All results below come from a machine-learned surrogate that estimates what the named method would give; none is a calculation or measurement. Some random noise has been added.

For a system consisting of TiSi-terminated Ti₅Si₃ (0001) (Mn5Si3 structure) covered first with O at a dose of 7.7e14 cm^-2 and then with In (101) (remark: this method has passed no lab check, and failed one on pairs that react), the estimated r2SCAN+rVV10 work of adhesion (energy per area to part the interface into relaxed surfaces, leaving the impurity where the energy is lower) is 0.8 J/m².
Here the Eb for neutral defects (> 0 is attractive) for the Pd_i-Cl_C complex in cubic diamond (carbon) is given by estimated HSE06 hybrid DFT as about 2.75 eV.
We consider Mg at a site normally held by Si at the junction of CoSi₂ and Si (110) (remark: an idealized interface), for which the estimated r2SCAN meta-GGA dopant segregation energy (best interface site relative to the semiconductor interior, negative if the interface is preferred) is -2.1 eV.
Estimated r2SCAN+rVV10 interfacial work of separation for a layer of W (110) on a substrate of SiO₂ (101) (α-cristobalite structure) with a sheet density of 3.7e14 O atoms per cm² sandwiched between them (remark: this method failed a lab check: a work of adhesion's change between two substrates): 0.26 J/m².
